Properties predicted by machine learning for possibly hypothetical materials (not first-principles results):

We ran ML-r2SCAN meta-GGA on Y5AgAl4 in P4/mmm and found that its plasma frequency is 3.00 eV. We ran ML-r2SCAN+rVV10 on ZnNi10Sb12As2 in Cmmm and found that its plasma frequency is 4.03 eV.